1. LaRu2 on β-Ga2O3(100): ML-r2SCAN interface energy -3.15 J m-2
2. ScH2 on GaAs(001): ML-r2SCAN interface energy 0.11 J m-2